Surrogate-model predictions

We ran ML-HSE06 on an As_N substitution next to tantalum on the boron site in h-BN [P63/mmc] and found that its binding energy in the neutral charge state is 1.37 eV.
We ran ML-predicted HSE06 on Cl in place of one O atom next to a Sr_Ga substitution in β-Ga2O3 and found that its charge-neutral pair binding energy is 3.83 eV.
We ran surrogate HSE06 on a complex of a single W vacancy and the Y-on-W substitution at nearest-neighbour separation in tungstenite (WS2) [P63/mmc] (remark: shallow levels aren't counted) and found that its thermodynamic charge transition level (-2/-3) from the valence band is 1.15 eV.
We ran estimated HSE06 on a complex of a single Sc atom replacing Hf and the Mn_i defect at nearest-neighbour separation in monoclinic HfO2 and found that its binding energy of the complex formed via Sc_Hf(-1) + Mn_i(0) → Sc_Hf–Mn_i(-1) is 0.24 eV.
When a pair made of substitutional palladium and vanadium at an interstitial site in diamond cubic Si is calculated with ML-hybrid DFT (HSE06), the binding energy (positive if they attract) (Pd_Si(-1) + vanadium_i(+1) → Pd_Si–vanadium_i(0)) is 1.47 eV.
When the B_Mg-O_i pair in MgO [Fm-3m] is calculated with surrogate HSE06, the binding energy (positive if they attract) (B_Mg(+1) + O_i(+2) → B_Mg–O_i(+3)) is 1.24 eV.
We ran estimated HSE06 on N on the O site next to a Ni_Al substitution in α-Al2O3 and found that its complex binding energy for total charge -3 is -0.78 eV.
When W(i) with charge +2 in In2O3 [Ia-3] (bixbyite) is calculated with ML-HSE06, the diffusion barrier is 1.8 eV.
We ran ML-estimated HSE06 hybrid DFT on Sc on Ga's site next to interstitial vanadium (V, which isn't a vacancy) in wurtzite GaN [P63mc] and found that its binding energy (positive if they attract) (Fermi level at the conduction band's bottom) is 0.49 eV.
We ran ML-HSE06 on the As_In-P_In complex in crystalline InGaZnO4, with Ga and Zn ordered in rows and found that its binding energy (positive if they attract) (As_In(0) + P_In(0) → As_In–P_In(0)) is 0.49 eV.
When As_int carrying total charge +1 in SiC [P63mc] (4H) is calculated with surrogate HSE06, the kinetic barrier to long-range diffusion is 2.47 eV.
We ran ML-estimated HSE06 on B on Ca's site next to interstitial K in CaF2 [Fm-3m] and found that its binding energy (positive if they attract) (Fermi level at mid-gap) is 0.27 eV.